A fitted model's guesses for real and hypothetical materials (not first-principles results)

ML-r2SCAN+rVV10 run on 1L-SnSe2 contacted by NbSe2 finished: unrelaxed work of adhesion = 0.25 J m⁻²
ML-GGA-PBEsol run on Cu4Nb3Si2 (No. 189) finished: ρ(300 K) = 65 micro-ohm cm
ML-r²SCAN run on a-Ni0.59Ti0.33Mo0.08 (remark: a learned potential made the glass) finished: E_form = -0.23 eV atom⁻¹
ML-r2SCAN+rVV10 run on PtKSb2 (No. 160) finished: shear modulus G = 16.5 GPa
ML-r2SCAN+rVV10 run on Cu8Si (No. 139), (100) slab finished: vacuum work function = 4.64 eV
ML-r2SCAN+rVV10 run on non-crystalline In0.09As0.04Te0.03Se0.84 (remark: a learned potential made the glass) finished: gravimetric density = 4.59 g/cm^3
ML-r2SCAN with HSE06 band edges run on Zn2Sr2As3 (No. 12), Ge substituting for As (remark: further charges may be stable) finished: (−/0) acceptor level above the valence band = 0.10 eV
ML-HSE06 run on ordered Hf0.5Ti0.5O2 (No. 13), (11-1) slab, from the bulk band edges finished: IP = 8.37 eV
ML-r2SCAN+rVV10 with HSE06 band edges run on 1L-BiOCl contacted by Zn(10-10) (remark: this method failed a lab check) finished: Ec − EF at the interface = -0.22 eV
ML-r²SCAN run on WGdBaKO6 (No. 216), (100) slab finished: IP = 4.21 eV
ML-r2SCAN+rVV10 run on Ga2K2AsS9 (No. 47) finished: electron effective mass m* = 2.8 m_e
ML-r²SCAN run on ZnNiCa2 (No. 160) finished: ρ(300 K) = 13.5 micro-ohm cm
ML-r2SCAN+rVV10 run on TaScC2 (R-3m) finished: B0 = 246 GPa
ML-r2SCAN with HSE06 band edges run on AlN(10-10) contacted by PtSn4 (remark: this method failed a lab check) finished: Ec − EF at the interface = 2.69 eV
ML-r2SCAN+rVV10 with HSE06 band edges run on hexagonal TaB2(10-11) on top of orthorhombic CsS(011), fit 4 (remark: this method failed a lab check) finished: Ec − EF at the interface = 2.27 eV
ML-HSE06 with spin-orbit coupling where it matters, averaged at 300 K, over all directions run on CuLaSe2 (No. 14) finished: ⟨mh*⟩ (HSE06) = 0.55 m_e